{"compound": "Bi2Pd4Sr3", "space_group": "C2/m", "method": "ML-r2SCAN+rVV10", "elastic stiffness C66 [GPa]": 23.6}
{"compound": "O4H14I4N2Pb", "space_group": "P-1", "method": "ML-r2SCAN+rVV10", "predicted minimum direct band gap [eV]": 2.65}
{"compound": "Ga2PdFe", "space_group": "P4/mmm", "method": "ML-r2SCAN", "plasma frequency along the direction where it is lowest [eV]": 3.44}
{"compound": "Cu6Mg9Y2Si3", "space_group": "R3m", "method": "ML-r2SCAN", "imaginary dielectric function ε_2 (interband only) at 0.75 eV": 50.3}